Task: estimate the ML-r2SCAN+U result for rhombohedral AlInZn₃O₆ (R3̄c) (T/K = 300).
Answer: κ_lat without phonon-isotope scattering 13 W/mK

Q: What does ML-DFT-r2SCAN give for Li2Mg3P2H2O6 (P21) (at 300 K)?
A: The κ_lat without phonon-isotope scattering is 5 W/mK.

Task: estimate the ML-DFT-r2SCAN result for tetragonal Ga₂ZnAl₂BeS₈ (I4̄).
Answer: direction-averaged phonon thermal conductivity of the isotopically pure crystal at room temperature from the Boltzmann transport equation with r2SCAN 13 W/mK

Task: estimate the ML-DFT-r2SCAN result for Li4GeS4 (Pnma) (temperature: 300).
Answer: direction-averaged phonon thermal conductivity of the isotopically pure crystal at room temperature from the Boltzmann transport equation with r2SCAN 2.3 W/mK

Task: estimate the ML-DFT-r2SCAN result for YGaO3 (C2) (at 300 K).
Answer: κ_lat without phonon-isotope scattering 6 W/mK

Q: What does ML-DFT-r2SCAN give for trigonal YNdAs₂O₈ (P3̄c1) (T/K = 300)?
A: The κ_lat without phonon-isotope scattering is 3.1 W/mK.

Task: estimate the ML-DFT-r2SCAN result for tetragonal CdCuAgSiTe₄ (I4̄) (T/K = 300).
Answer: κ_lat without phonon-isotope scattering 2.1 W/mK

Q: What does ML-r2SCAN+rVV10 give for NbS2F2 (C2/m) (at 300 K)?
A: The κ_lat without phonon-isotope scattering is 13 W/mK.

Task: estimate the ML-DFT-r2SCAN result for orthorhombic HfNaTlS₃ (Pnma).
Answer: direction-averaged phonon thermal conductivity of the isotopically pure crystal at room temperature from the Boltzmann transport equation with r2SCAN 0.8 W/mK

Q: What does ML-DFT-r2SCAN give for monoclinic Ni₂In₂Sm₆Te₇S₇ (Pc) (T/K = 300)?
A: The κ_lat without phonon-isotope scattering is 0.9 W/mK.

Task: estimate the ML-DFT-r2SCAN result for rhombohedral Sr₆ScAlB₆O₁₈ (R3̄).
Answer: direction-averaged phonon thermal conductivity of the isotopically pure crystal at room temperature from the Boltzmann transport equation with r2SCAN 3.1 W/mK

Q: What does ML-DFT-r2SCAN give for orthorhombic SrH₂ (Pnma) (T/K = 300)?
A: The κ_lat without phonon-isotope scattering is 9 W/mK.